Properties predicted by machine learning for materials that may not exist (not calculations)

When the LaP(100)/BaMg2Sb2(0001) interface is calculated with ML-r2SCAN+rVV10 with HSE06 band edges, the conduction offset (film less substrate) is -1.1 eV. We ran ML-r²SCAN on ScFePt4Al2 [P4/mmm] and found that its elastic constant (C13) is 163 GPa.